According to ML-DFT-HSE06, interstitial O in CdWTeO6 (P-421m) (remark: further charges may be stable) has a charge-state transition level (+/0) referenced to the VBM of 1.26 eV.
At the ML model of a dielectric-dependent hybrid with spin–orbit coupling level, β-(In₀.₂₅Ga₀.₇₅)₂O₃/β-(Al₀.₇₅Ga₀.₂₅)₂O₃ (substrate: β-In₀.₅Ga₁.₅O₃(010)) (remark: this method failed a lab check) shows an electron barrier from β-In₀.₅Ga₁.₅O₃ into β-Al₁.₅Ga₀.₅O₃ of 1.64 eV.